Machine-learning estimates for real and hypothetical materials (not simulated directly).

Within ML-r²SCAN, C₅H₅N₅O₂ in P1̄ is found to have a κL (avg., isotopically pure, 300 K, r2SCAN-BTE) of 2.26 W m-1 K-1.

TlLa₅S₈ in I4̄ (at T = 300 K) was studied in ML-r2SCAN+rVV10, where its lattice thermal conductivity κ_pure of isotopically pure material equals 1.25 W m-1 K-1.

FeBBi₂O₆ in C2/c (at T = 300 K) was studied in ML-r2SCAN+U+rVV10, where its lattice thermal conductivity κ_pure of isotopically pure material equals 2.10 W m-1 K-1.

Tl2Co6Ge3CS14O7 in C2/m (at 300 K) was studied in ML-r²SCAN, where its lattice thermal conductivity κ_pure of isotopically pure material equals 0.82 W m-1 K-1.

Within ML-r²SCAN, Ba2LaBiO6 in C2/m (at 300 K) is found to have a lattice thermal conductivity κ_pure of isotopically pure material of 1.33 W m-1 K-1.

Within ML-r²SCAN, KTlAl2As4S10 in P1 (at 300 K) is found to have a lattice thermal conductivity κ_pure of isotopically pure material of 0.44 W m-1 K-1.

Cs₂NaTaTe₄ in P1̄ (temperature: 300) was studied in ML-r2SCAN+rVV10, where its κL (avg., isotopically pure, 300 K, r2SCAN-BTE) equals 0.245 W m-1 K-1.

Within ML-r²SCAN, Mg₂LaSbO₆ in R3 (at T = 300 K) is found to have a lattice thermal conductivity κ_pure of isotopically pure material of 5.0 W m-1 K-1.

Within ML-r2SCAN+rVV10, Zn₆Ga₃Ag₃Se₄S₈ in P3m1 (temperature: 300) is found to have a κL (avg., isotopically pure, 300 K, r2SCAN-BTE) of 2.17 W m-1 K-1.

Within ML-r²SCAN, Rb3Ca2Lu3Sn4S12 in Pnma (at 300 K) is found to have a lattice thermal conductivity κ_pure of isotopically pure material of 1.08 W m-1 K-1.

Within ML-r²SCAN, Mg₂Cd₃CuAgO₁₀ in P1̄ (at T = 300 K) is found to have a lattice thermal conductivity κ_pure of isotopically pure material of 5.8 W m-1 K-1.

Within ML-r2SCAN+rVV10, Ba₂MgSe₃ in R3̄ (at T = 300 K) is found to have a lattice thermal conductivity κ_pure of isotopically pure material of 1.26 W m-1 K-1.

Within ML-r²SCAN, Bi₂Cu₅Ga₄O₁₄ in P4̄2₁c (at T = 300 K) is found to have a lattice thermal conductivity κ_pure of isotopically pure material of 3.22 W m-1 K-1.

Within ML-r²SCAN, Rb₂Ga₃Al₃Se₁₀ in R32 (temperature: 300) is found to have a κL (avg., isotopically pure, 300 K, r2SCAN-BTE) of 0.63 W m-1 K-1.

BaSrLi₄Ge₂Se₈ in P1̄ (at T = 300 K) was studied in ML-r2SCAN+rVV10, where its lattice thermal conductivity κ_pure of isotopically pure material equals 0.75 W m-1 K-1.

Ag2In2SnS6 in Cc was studied in ML-r²SCAN, where its κL (avg., isotopically pure, 300 K, r2SCAN-BTE) equals 0.67 W m-1 K-1.

Within ML-r2SCAN+rVV10, Sr₃CeTh₂As₆ in C2/m (temperature: 300) is found to have a κL (avg., isotopically pure, 300 K, r2SCAN-BTE) of 7.4 W m-1 K-1.

Within ML-r²SCAN, MgScNH₂ in P3m1 is found to have a κL (avg., isotopically pure, 300 K, r2SCAN-BTE) of 12.5 W m-1 K-1.

Within ML-r²SCAN, Ba2FeAsO6 in Fm-3m (at 300 K) is found to have a lattice thermal conductivity κ_pure of isotopically pure material of 6.7 W m-1 K-1.

Sr₂TiO₄ in P2₁/c was studied in ML-r²SCAN, where its κL (avg., isotopically pure, 300 K, r2SCAN-BTE) equals 2.15 W m-1 K-1.

K₃LiMg₂Zr₂O₈ in Pca2₁ (temperature: 300) was studied in ML-r2SCAN+rVV10, where its κL (avg., isotopically pure, 300 K, r2SCAN-BTE) equals 2.35 W m-1 K-1.

La₃Y₂Al₅Co₁₀O₂₅ in P4₁ (at T = 300 K) was studied in ML-r2SCAN+U, where its lattice thermal conductivity κ_pure of isotopically pure material equals 3.06 W m-1 K-1.

SrFeThO₆ in Cm (at T = 300 K) was studied in ML-r2SCAN+U, where its lattice thermal conductivity κ_pure of isotopically pure material equals 2.62 W m-1 K-1.

Within ML-r2SCAN+rVV10, KTl₈ScTe₆ in I4/m is found to have a κL (avg., isotopically pure, 300 K, r2SCAN-BTE) of 0.34 W m-1 K-1.